ML-r2SCAN predicts that CuGa2Si2N5 (space group P-421m) has a predicted Eg^dir (with SOC) of 1.4 eV.
ML-r2SCAN predicts that monoclinic Zr4Pd2SbAs (space group Pm, No. 6) has a lightness in the CIE L*a*b* color space of 72.